Surrogate-model predictions

1. GaAs in F-43m, Cl migration by the vacancy mechanism, zinc-blende, on As's site, paired with a vacancy of As, charge -1: ML-predicted r²SCAN migration barrier 2.72 eV